A fitted model's guesses for possibly hypothetical materials (not first-principles results)

Y2Na2B2TeO10 (#14) by ML-DFT-r2SCAN -> effective mass of holes in the c direction 12.3 mₑ
Pb2Y3As3O14 (#166) by ML-r2SCAN+U -> effective mass of holes in the c direction 6.3 mₑ